{"formula": "KZnSnSb", "sg": "P21", "xc": "ML-r2SCAN", "predicted E_g [eV]": 0.35}
{"formula": "bilayer CrSbTe4", "xc": "ML-r2SCAN+rVV10", "remark": "this method failed a lab check", "work of adhesion (W_ad) [J/m^2]": 0.364}
{"formula": "ordered K₀.₅Na₀.₅Sr₂Ti₂TaN₆", "sg": "P4/nmm", "xc": "ML-r2SCAN", "compression modulus [GPa]": 110}
{"formula": "Ca4P2O", "sg": "Pmmn", "case": "(310) surface", "xc": "ML-r2SCAN+rVV10", "VBM depth below vacuum [eV]": 2.82}
{"formula": "calcium aluminum oxide CaAl₂O₄", "sg": "I4₁/acd", "xc": "ML-r2SCAN", "electron band mass [mₑ]": 0.46}
{"formula": "praseodymium magnesium manganese oxide Pr₂MgMnO₆", "sg": "C2/m", "xc": "ML-r2SCAN+U", "effective mass (holes) [mₑ]": 2.57}
{"formula": "Sr4Si4Ge3PbS16", "sg": "C2/m", "xc": "ML-r2SCAN+rVV10", "E_f [eV atom⁻¹]": -1.20}
{"formula": "CuVBO₄", "sg": "I4", "xc": "ML-r2SCAN+U", "G [GPa]": 67}